Values estimated by a neural network for possibly hypothetical materials (not first-principles results).

When rhombohedral LaNSi in R-3m is calculated with ML-HSE06, the predicted band gap is 0.00 eV. When monoclinic EuF7Hf in P21/m is calculated with ML-HSE06, the predicted band gap is 5.14 eV. We ran ML-HSE06 on cubic HfMgNa3O12V3 in Ia-3 and found that its predicted band gap is 4.71 eV. When CaSeBr in C2/m is calculated with ML-HSE06, the predicted band gap is 2.80 eV. We ran ML-HSE06 on rhombohedral Ag4CoMn3O32Pd6Se2 in R-3 and found that its predicted band gap is 0.93 eV. When HfAgPO in R-3m is calculated with ML-DD-r2SCANH with spin-orbit coupling, the predicted band gap is 1.05 eV. When K2PdSnSe4 in I4/mcm is calculated with ML-G0W0 with spin-orbit coupling, the predicted band gap is 2.35 eV. We ran ML-HSE06 on Co3CuAlGe3 in R3 and found that its predicted band gap is 0.00 eV. When monoclinic NbNpSe3Sr in P21/m is calculated with ML-HSE06, the predicted band gap is 0.00 eV. We ran ML-HSE06 on monoclinic GaNbNi4O8 in P21/c and found that its predicted band gap is 3.66 eV. When monoclinic CsCu2RbS2 in P21/m is calculated with ML-HSE06, the predicted band gap is 2.82 eV. We ran ML-DD-RSH-CAM with spin-orbit coupling on monoclinic Ba2O4Si in P21/c and found that its predicted band gap is 8.15 eV. We ran ML-HSE06 on C12H24Si3 in Fdd2 and found that its predicted band gap is 5.83 eV. We ran ML-HSE06 on triclinic C12H18MnO14S2 in P-1 and found that its predicted band gap is 3.19 eV. When monoclinic BaN2P in C2 is calculated with ML-HSE06, the predicted band gap is 2.32 eV. When tetragonal In2MgRh2Zn3 in I-42d is calculated with ML-HSE06, the predicted band gap is 0.00 eV. When triclinic Ag10Hf5O25Si3Ti2 in P1 is calculated with ML-HSE06, the predicted band gap is 2.80 eV. We ran ML-HSE06 on C45H27YO6 in P1 and found that its predicted band gap is 2.89 eV. We ran ML-HSE06 on orthorhombic BLiO3Pb in Pna21 and found that its predicted band gap is 4.48 eV. We ran ML-HSE06 on orthorhombic LaNpO5 in Immm and found that its predicted band gap is 2.91 eV. When monoclinic Ag16Ga16SSe24Te7 in C2 is calculated with ML-HSEsol, the predicted band gap is 1.34 eV. We ran ML-HSE06 on orthorhombic CeLa in C222 and found that its predicted band gap is 0.00 eV. We ran ML-HSE06 on monoclinic B8N8PdSi15 in C2 and found that its predicted band gap is 0.39 eV. When MgAl6SiAs8 in I212121 is calculated with ML-HSE06, the predicted band gap is 1.91 eV. We ran ML-HSE06 on Rb9GaTi3O12 in P1 and found that its predicted band gap is 4.75 eV. When K3Sc3TiS8 in P21/c is calculated with ML-HSE06, the predicted band gap is 1.91 eV. We ran ML-HSE06 on rhombohedral Al3SiTe3 in R-3m and found that its predicted band gap is 1.32 eV. When CaNb3ZnTe4Ru3 in Pbcm is calculated with ML-HSE06, the predicted band gap is 0.00 eV. We ran ML-HSE06 on monoclinic Li3MnO6Sb in C2 and found that its predicted band gap is 4.23 eV. We ran ML-HSE06 on tetragonal CdMg4O5 in I4/m and found that its predicted band gap is 4.06 eV. We ran ML-GW (G₀W₀@r2SCAN) on trigonal O5Ta2 in P-3m1 and found that its predicted band gap is 4.93 eV. We ran ML-HSE06 on trigonal Ag2BaS4Sn in P3121 and found that its predicted band gap is 1.91 eV.